Estimates, from a fitted model

# ML-estimated band gap [eV]; ML-estimated formation enthalpy [eV per atom]; ML-estimated bulk modulus K [GPa]; ML-estimated melting point [kelvins]; ML-estimated hardness [GPa]
Ag0.8Tl0.2CdAsS3 (C2/c), 2.10 -0.36 32.3 850 1.21
NaGd2CuSe3.8V0.2 (Cmcm), 1.30 -1.6 52 1500 2.40
strontium zinc vanadium sulfide (SrZnV2S7), 1.45 -1.1 34.8 1200 2.80
Be0.3Zn0.7Se (F-43m), 3.34 -0.9 72 1600 2.28
cesium samarium tin selenide (CsSmSnSe4), 1.97 -1.3 20.0 1200 1.65
lithium cadmium oxide (LiCdO2), 2.80 -1.5 94 1300 2.95
La2O3S2Zn2, 3.30 -2.6 89 1700 4.63
Cs2SnBr0.13Cl5.87 (Fm-3m), 4.52 -1.8 10.0 790 0.70
CrCuP2Te6, 0.35 -0.15 29.9 860 1.92
O23SrTe6, 3.10 -1.0 78 1000 6.8
AlClO4Sb2, 3.39 -2.0 42.7 1100 3.24
Bi0.24Sb1.76Se3, 1.01 -0.26 33.6 880 0.84
tungsten molybdenum oxide (WMoO6), 2.62 -2.1 71 1400 5.6
Rb3Y0.99Ce0.01P2O8, 7.37 -2.9 52 1600 3.31
Mn2MoO7S, 3.10 -1.9 59 1100 4.03
CrP2S3Se4Tl, 1.29 -0.42 22.5 890 1.50
CsY0.3CdFe0.7Se3, 1.37 -1.1 26.6 1200 1.56
Bi1.95Tm0.05Te2Se, 0.28 -0.24 39.4 910 1.00
AsRb3Te11V2, 0.60 -0.50 16.8 780 0.97
potassium sodium terbium fluoride (K0.9Na0.1TbF5) (P-1), 6.95 -3.7 36.7 860 1.88
MgBi0.01Sb1.99O6, 3.93 -2.0 189 1800 10.9
CsPbBr1.09Cl1.91, 2.71 -1.6 18.5 790 0.449
Pb0.4Ca0.3Sr0.27Ba0.03MoO4 (I41/a), 3.62 -2.3 73 1500 3.54
BrFe2O4Y, 1.68 -2.3 92 1600 5.2
NbBiO3.5S0.5, 2.35 -2.0 80 1300 3.79
calcium nitride (CaN), 0.85 -0.8 65 1500 4.75
strontium samarium erbium sulfide (SrSm6Er2S13), 2.32 -2.4 78 1900 3.62
Ta2Se2S2O13, 3.95 -1.8 34.7 1000 4.36
AgAlGeTe4 (I-4), 0.95 -0.29 30.2 930 2.28
ClRe3Te4, 0.94 -0.30 29.5 1100 2.23
Cs2SrSnS4, 3.26 -1.5 21.2 1300 1.34
Ba6Ga2Hf0.8Sn0.2Se11, 1.99 -1.8 35.7 1500 2.45